| compound | symmetry | system | method | remark | result |
|---|---|---|---|---|---|
| SZn(11-20) | R3m, no. 160 | from the bulk band edges | ML-r2SCAN+rVV10 | - | VBM depth below vacuum 6.35 eV |
| crystalline Hf3V electrode on Al2O3 | - | - | ML-r2SCAN | a learned potential made the glass | unrelaxed interfacial separation energy per unit area 4.21 J/m2 |
| F4LiLu | P2/c, no. 13 | - | ML-r2SCAN+rVV10 | - | formation energy -3.92 eV atom⁻¹ |
| AgGa5Ti4(102) | P4/mmm, no. 123 | - | ML-r2SCAN | - | work function φ 4.32 eV |
| SrMg8Ag4 | I4/mmm | (103) surface | ML-r2SCAN | - | ΔE_O* (r2SCAN) -2.41 eV |
| amorphous Sr46B33Si21 oxide | - | - | ML-r2SCAN+rVV10 | a learned potential made the glass | energy of formation -3.05 eV atom⁻¹ |
| Cu2Ir2PdZn2 | C2/m, no. 12 | - | ML-r2SCAN | - | Drude plasma energy ħΩ_p 4.14 eV |
| Nd2O2Se(0001) contacted by Ta(110) | - | - | ML-r2SCAN+rVV10 with HSE06 band edges | this method failed a lab check; 4f levels left out | electron Schottky barrier 0.65 eV |